{"compound": "CuMg2AlTe4", "space_group": "I-42m", "system": "neutral missing Mg atom, Mg-rich limit", "method": "ML-r2SCAN+rVV10", "formation energy [eV]": 3.2}
{"compound": "Sc8Te4Se3S", "space_group": "R-3m", "method": "ML-HSE06", "estimated band gap [eV]": 0.0}
{"compound": "GaAsSb (12.5% Sb)/Al0.25Ga0.75As0.375P0.625 heterojunction on GaAs0.3125P0.6875(110)", "method": "ML-HSE06 + spin-orbit coupling", "remark": "this method failed a lab check", "CBO (Al0.25Ga0.75As0.375P0.625 relative to GaAs0.875Sb0.125) [eV]": 0.2}
{"compound": "MnPd7Ga2", "space_group": "I4/mmm", "method": "ML-r²SCAN", "estimated band gap [eV]": 0.0}
{"compound": "Zr4Ti7Nb4Zn", "space_group": "Pnn2", "system": "Nb migration by the interstitial mechanism, path: the easiest", "method": "ML-r2SCAN on a learned potential's paths", "Em [eV]": 0.4}
{"compound": "ZnNi3Fe5Ga3O16", "space_group": "Cm", "method": "ML-r²SCAN", "ΔHf [eV atom⁻¹]": -1.7}
{"compound": "a-Y0.64Si0.3Ti0.06O1.68", "method": "ML-r²SCAN", "remark": "a learned potential made the glass", "formation energy E_f [eV atom⁻¹]": -3.5}
{"compound": "a-S0.68Sb0.17As0.15", "method": "ML-r2SCAN+rVV10", "remark": "a learned potential made the glass", "mass density [g cm⁻³]": 3.3}
{"compound": "Ni0.58B0.32Al0.1 amorphous alloy", "method": "ML-r²SCAN", "remark": "a learned potential made the glass; the modulus is about 15% above a fully relaxed glass's", "tensile modulus [GPa]": 163}
{"compound": "C26H26Br2O2P2", "space_group": "P-1", "method": "ML-r2SCAN+rVV10", "G-modulus [GPa]": 4.7}
{"compound": "Si6Sn3Te4Pt2", "space_group": "Pbcm", "method": "ML-r²SCAN", "G-modulus [GPa]": 36}
{"compound": "TlGaSe2(1 1 3)", "space_group": "P-4m2", "method": "ML-r2SCAN+rVV10", "IP [eV]": 5.3}
{"compound": "monolayer Sb2Te3 on TaC(100)", "method": "ML-r2SCAN+rVV10 with HSE06 band edges", "remark": "this method failed a lab check", "Schottky barrier to the conduction band [eV]": -0.4}
{"compound": "La8RuRhIr2", "space_group": "P2/m", "method": "ML-r²SCAN", "plasma frequency [eV]": 2.6}
{"compound": "single-layer SnO/Ti(0001) interface", "method": "ML-r2SCAN+rVV10 with HSE06 band edges", "remark": "this method failed a lab check", "Schottky barrier to the conduction band [eV]": 1.6}
{"compound": "a-Si0.56Zr0.35P0.09O2.04", "method": "ML-r2SCAN+rVV10", "remark": "a learned potential made the glass", "ΔEf [eV atom⁻¹]": -3.1}
{"compound": "VPd3 deposited on CdS(0001)", "method": "ML-r²SCAN", "γ_int [J/m²]": 0.6}
{"compound": "BaY3CuTe2Se4", "space_group": "Cmcm", "system": "Cu migration by the vacancy mechanism, charge: 1, path: the easiest", "method": "ML-HSE06 on a learned potential's paths", "Em [eV]": 1.2}
{"compound": "KTlF4", "space_group": "I41/a", "method": "ML-r²SCAN", "hole effective mass mh* [m₀]": 14}
{"compound": "Pd9Zn10", "space_group": "Immm", "system": "(110) surface", "method": "ML-r²SCAN", "surface energy γ [J/m²]": 1.3}
{"compound": "a-Se0.49Ge0.21Te0.19Ga0.11", "method": "ML-r2SCAN+D3", "remark": "a learned potential made the glass", "formation energy E_f [eV atom⁻¹]": -0.2}
{"compound": "Cu10Pd7", "space_group": "C2/m", "system": "(20-1) surface", "method": "ML-r²SCAN", "surface energy γ [J/m²]": 1.6}
{"compound": "Au(111)/AlN(11−20) (wurtzite structure) interface", "method": "ML-r2SCAN+rVV10 with HSE06 band edges", "Schottky barrier to the conduction band [eV]": 3.3}
{"compound": "MgMnAl2O6", "space_group": "P-1", "method": "ML-r²SCAN", "ΔHf [eV atom⁻¹]": -2.8}
{"compound": "BiIrS", "space_group": "P213", "system": "Li at an interstitial site", "method": "ML-r2SCAN with HSE06 band edges", "remark": "further charges may be stable", "(+1/0) defect level above the top of the valence band [eV]": 1.4}
{"compound": "SrSeF6", "space_group": "Fm-3m", "method": "ML-r²SCAN", "hole effective mass mh* [m₀]": 2.6}
{"compound": "Al2Ge2O7(1 -1 0)", "space_group": "P1", "method": "ML-PBEsol", "surface energy γ [J/m²]": 1.1}
{"compound": "Ti3Zr2Sn2Ge(0 0 1)", "space_group": "Cmcm", "method": "ML-r²SCAN", "workfunction [eV]": 3.8}
{"compound": "AgNiS2", "space_group": "R-3m", "method": "ML-r²SCAN", "estimated band gap [eV]": 0.0}
{"compound": "BiBe2O2(PO4)", "space_group": "Cmcm", "system": "(1 3 0) facet, from the bulk band edges", "method": "ML-HSE06", "IP [eV]": 7.9}
{"compound": "Mn3Co2Li5", "space_group": "P63/mmc", "method": "ML-r²SCAN", "G-modulus [GPa]": 31}
{"compound": "amorphous phosphorus hafnium boron oxynitride (Hf/(P+Hf+B) = 0.28, B/(P+Hf+B) = 0.05, N/(N+O) = 0.41)", "method": "ML-r2SCAN+rVV10", "remark": "a learned potential made the glass", "mass density [g cm⁻³]": 4.6}